Learned estimates of DFT results for possibly hypothetical materials:

ML-r2SCAN+U predicts that GdCoCuO4 [#74] (remark: without LO-TO splitting) has an ω_max(Γ) of 631 cm^-1.
ML-r2SCAN meta-GGA gives Bi3SbO6 [#63] (remark: without LO-TO splitting) an ω_max(Γ) of 637 cm^-1.
ML-r2SCAN+rVV10 predicts that ZrAgCsS3 [#63] (remark: without LO-TO splitting) has an ω_max(Γ) of 325 cm^-1.
ML-HSE06 hybrid DFT gives MnSe [#205] (remark: without LO-TO splitting) an ω_max(Γ) of 214 cm^-1.
ML-r2SCAN meta-GGA gives Au5Na3S4 [#166] (remark: without LO-TO splitting) an ω_max(Γ) of 352 cm^-1.
ML-HSEsol gives CaSr2As2 [#164] (remark: without LO-TO splitting) an ω_max(Γ) of 187 cm^-1.
ML-r2SCAN meta-GGA gives La3SbO3 [#12] (remark: without LO-TO splitting) an ω_max(Γ) of 466 cm^-1.
ML-r2SCAN+rVV10 predicts that Ag2Ge3Te4 [#12] (remark: without LO-TO splitting) has an ω_max(Γ) of 165 cm^-1.